Predictions of a model fitted to DFT for known or invented materials (not calculations):

With ML-r2SCAN, we obtain for a (110)-oriented Ga3Li3N4 surface (I-42m, No. 121) a surface energy of 1.3 J/m².
Calculations on a neutral Ta-site vacancy in In2Ta7C6 (P-3m1, No. 164) (Ta-rich) with ML-r2SCAN yield a defect formation energy of 2.6 eV.
Calculations on C7H3PdBiO4 (P21/c, No. 14) with ML-r²SCAN+rVV10 yield a bulk modulus of 25 GPa.
Calculations on PbPO(BO3) (Pnma) with ML-r²SCAN+U and HSE06 yield a static permittivity of 13.